A fitted model's guesses for materials that may not exist (not first-principles results)

Calculations on the orthorhombic YGaO3(102) surface (#62) with ML-r²SCAN+rVV10 yield a surface energy of 1.81 J/m2.
With ML-r2SCAN meta-GGA, we obtain for V11Zn2Ru12W3 (I4/mmm) (remark: without LO-TO splitting) a highest zone-center phonon frequency of 302 cm-1.
Calculations on vacancy-mediated Ba self-diffusion in orthorhombic Ba3ZnGa2 (#25) (path: the easiest) with ML-r²SCAN on a learned potential's paths yield a migration barrier of 0.44 eV.
Calculations on the orthorhombic Ba6MgAl2(011) surface (#71) with ML-r2SCAN meta-GGA yield a work function of 2.39 eV.
Calculations on the cubic BaSe(100)/A15 Nb3Au(111) interface with ML-r²SCAN+rVV10 (remark: this method failed a lab check) yield a work of separation of 1.46 J/m².
Calculations on an interstitial Li atom in tetragonal tin dioxide (#136) with ML-HSE06 hybrid DFT (remark: further charges may be stable) yield a transition level above valence band (+1/0) of 2.85 eV.
With ML-HSE06 + spin-orbit coupling, we obtain for the GaN/In0.125Al0.625Ga0.25N heterojunction on a (0001) In0.25Al0.75N substrate (remark: this method failed a lab check) an electron barrier from the first layer into the second of 0.35 eV.
Calculations on a PdTe2 contact to monolayer α-In2Se3 (tetrahedral In down) with ML-r²SCAN+rVV10 with HSE06 band edges (remark: this method failed a lab check) yield an electron barrier of 0.70 eV.
With ML-r2SCAN meta-GGA, we obtain for Y2Fe2O5F2 (I41/amd) a formation energy of -3.01 eV/atom.
With ML-r2SCAN meta-GGA, we obtain for a neutral vacant O site in monoclinic Y5Mo2O12 (#12) (in the oxygen-rich limit) a formation energy of 4.91 eV.
Calculations on Sr3Y4O9 (R3) (carriers: electrons) with ML-HSE06 with spin-orbit coupling where it matters, over all directions yield a mean electron effective mass of 0.52 m_e.
With ML-r2SCAN meta-GGA, we obtain for a-CaLaN (atomic ratio Ca:La:N = 68:19:13) (remark: a learned potential made the glass; the modulus is about 15% above a fully relaxed glass's) a Young's modulus of 21.8 GPa.
Calculations on monolayer WSe2 on Td-MoTe2 with ML-r²SCAN+rVV10 with HSE06 band edges (remark: this method failed a lab check) yield an electron barrier of 1.21 eV.
Calculations on CaPbV2O8 (P4/ncc) (at 300 K) with ML-r²SCAN+U yield an isotopically pure lattice thermal conductivity of 2.72 W/(m K).
With ML-r²SCANh, we obtain for triclinic Cs2TaNbO10 (#2) a formation energy of -1.88 eV/atom.
Calculations on orthorhombic LaIrCa2 (#63) with ML-r2SCAN meta-GGA yield a plasma frequency of 2.27 eV.
With ML-HSE06 + spin-orbit coupling, we obtain for the In0.5Ga0.5As0.3125P0.6875/Al0.3125Ga0.6875As0.625P0.375 heterojunction on a (110) GaAs substrate (remark: this method failed a lab check) an electron barrier from the first layer into the second of 0.29 eV.
With ML-r2SCAN meta-GGA, we obtain for rhombohedral La2Ga2Se (#166) (remark: without LO-TO splitting) a highest zone-center phonon frequency of 230 cm-1.
Calculations on Ta2AlC on CdS(0001) with ML-r²SCAN with HSE06 band edges (remark: this method failed a lab check) yield an electron barrier of -0.22 eV.
Calculations on a-B24.7Si12.7O62.5 with ML-r²SCAN+rVV10 (remark: a learned potential made the glass) yield a density of 2.05 g/cm³.
With ML-HSE06 hybrid DFT, we obtain for W incorporated on the Ta sublattice in cubic Ag3TaS4 (#215) (remark: further charges may be stable) a transition level above valence band (+1/0) of 1.18 eV.
Calculations on the cubic GaAs(111)B/cubic Si(100) interface, fit 4 with ML-r²SCAN+rVV10 (remark: this method failed a lab check) yield a work of separation of 1.91 J/m².
Calculations on orthorhombic Zr4SiC2 (#65) with ML-r²SCAN+rVV10 yield a bulk modulus of 158 GPa.
With ML-r2SCAN meta-GGA, we obtain for a-ZrO2 with a crystalline CuRh overlayer (remark: a learned potential made the glass; this method failed a lab check) an effective work function of 4.70 eV.